In place of calculations or measurements, all entries below give a machine-learned model's estimate of what the named method would yield. Some random noise has been added.

Q: What is the ML-estimated HSE06 total complex binding energy (summed formation energies of the neutral constituents minus that of the neutral cluster) for a cluster of one Sn and three In substituted next to a vacancy in Si? A: 6.14 eV.
The short answer is that the ML-estimated r2SCAN+rVV10 relaxed film-substrate work of separation for NaF(001) covered first with a sheet density of 9.6e14 F atoms per cm² and then with Au(111) (remark: this method failed a lab check: a work of adhesion's change between two substrates) is 0.57 J/m².
The entry for a film of Ag(001) on quartz-type SiO2(0001) with C at 2/3 monolayer coverage at the interface (remark: this method failed a lab check: a work of adhesion's change between two substrates) records the ML-estimated r2SCAN+rVV10 work of adhesion (energy per area to part the interface into relaxed surfaces, leaving the impurity where the energy is lower) as 0.3 J/m².
ML-estimated r²SCAN puts the relaxed separation energy per unit area for the Nb(110)/Ti2N(111) boundary decorated with an amount of H equivalent to 0.62 ML (remark: not checked against measurements) at 2.81 J/m².
